Rough figures, taken from calculations and perturbed at random

Compound & Case & Functional & Energy barrier for diffusion (excluding formation) (in all three dimensions) [eV] \\
\hline
LaAlO3 & N on the O site paired with a O vacancy [+1], rhombohedral & approximate HSE06 & 0.93 \\